Surrogate-model predictions

- germanium, fluorine interstitial paired with an extra, interstitial iron atom: ML-HSE06 binding energy with the Fermi level at the conduction band's bottom 0.31 eV
- polar orthorhombic HfO2, interstitial H atom in the first coordination shell of the Ag-on-Hf substitution: ML-predicted HSE06 complex binding energy for total charge -1 0.99 eV
- wurtzite GaN (P63mc), single Ni interstitial in the first coordination shell of the C_Ga substitutional defect: estimated HSE06 complex binding energy, C_Ga(+1) + Ni_i(0) + 2 e⁻ → C_Ga–Ni_i(-1) 1.56 eV
- cuprite Cu2O, nearest-neighbor pair of a Co_i interstitial and substitutional nitrogen on the oxygen sublattice: ML-estimated HSE06 complex binding energy, N_O(-1) + Co_i(+1) → N_O–Co_i(0) 0.96 eV
- α-Al2O3 (R-3c), complex of hafnium on the aluminum site and interstitial cobalt: surrogate HSE06 stabilization energy of the pair in Hf_Al(0) + Co_i(0) → Hf_Al–Co_i(0) 1.52 eV
- C (Fd-3m), carbon interstitial paired with an O_i interstitial: ML-estimated HSE06 energy released by the reaction C_i(+1) + O_i(0) → C_i–O_i(+1) 3.58 eV
- β-Ga2O3 (C2/m), Be in place of one Ga atom paired with Nb on the Ga site: ML-HSE06 defect-pair binding energy for Be_Ga(-1) + Nb_Ga(+1) → Be_Ga–Nb_Ga(0) 0.61 eV
- MgO (Fm-3m), Ge_Mg-Ti_Mg pair: surrogate HSE06 defect-pair binding energy for Ge_Mg(+2) + Ti_Mg(+1) → Ge_Mg–Ti_Mg(+3) -0.63 eV
- silicon, nearest-neighbor pair of a nickel interstitial and a platinum atom occupying a silicon site: ML-predicted HSE06 neutral binding energy 0.53 eV
- wurtzite ZnO (P63mc), nearest-neighbor pair of an extra, interstitial Zn atom and a Li atom occupying a Zn site: ML-HSE06 pair binding energy (Li_Zn(-1) + Zn_i(+2) → Li_Zn–Zn_i(+1)) 2.31 eV
- α-quartz SiO2, H_i-K_i pair: surrogate HSE06 binding energy when E_F lies at the valence band's top -0.99 eV
- cassiterite (SnO2), complex of Al in place of one Sn atom and a Ca_Sn substitution: ML-estimated HSE06 binding energy (positive if they attract) (Al_Sn(0) + Ca_Sn(+1) → Al_Sn–Ca_Sn(+1)) 1.28 eV
- anatase TiO2 (I41/amd), Cr_i-Ni_i pair: ML-estimated HSE06 energy released by the reaction Cr_i(+2) + Ni_i(+2) → Cr_i–Ni_i(+4) -0.22 eV
- zinc-blende GaAs, nearest-neighbour configuration of an interstitial Cr atom and Zr at a site normally held by Ga: ML-estimated HSE06 stabilization energy of the pair in Zr_Ga(+1) + Cr_i(0) → Zr_Ga–Cr_i(+1) 0.32 eV
- 3C-SiC (F-43m), nearest-neighbour pair of Te at a site normally held by C and one P atom in place of a host Si atom: surrogate HSE06 binding energy of the pair in charge state +3 -1.16 eV
- HfZrO4 (Pc), Ta_Zr-N_i pair, an ordered alloy: ML-predicted HSE06 pair binding energy (Ta_Zr(+1) + N_i(+1) → Ta_Zr–N_i(+2)) 0 eV
- wurtzite AlN (P63mc), Sn atom occupying an Al site next to a vacant Al site: ML-estimated HSE06 reaction energy gain for Sn_Al(+1) + v_Al(-2) → Sn_Al–v_Al(-1) 1.41 eV
- cubic InP (F-43m), substitutional Ti on the In site immediately neighbouring a single Lu atom replacing In: ML-HSE06 binding energy of the +1 complex 0.04 eV
- bulk 2H-MoS2, N on S's site next to interstitial Mn: surrogate HSE06 binding energy of the complex formed via N_S(-1) + Mn_i(+2) → N_S–Mn_i(+1) 1.53 eV
- bixbyite In2O3 (Ia-3), nearest-neighbour configuration of substitutional As on the O site and substitutional Hf on the In site: ML-HSE06 Fermi-level-dependent binding energy at mid-gap -0.81 eV
- alpha-BeO, first-neighbour pair formed by the C-on-O substitution and a single Cl atom replacing O: surrogate HSE06 binding energy of the pair in charge state +4 -1.18 eV
- monoclinic ZrO2, complex of K on the Zr site and W on the Zr site: ML-HSE06 binding energy (attraction positive) for K_Zr(-3) + W_Zr(+1) → K_Zr–W_Zr(-2) 0.94 eV
- InGaZnO4 (P2/m), nearest-neighbor pair of interstitial chromium and a zinc vacancy, an ordered alloy: ML-estimated HSE06 binding energy of the neutral pair 6.01 eV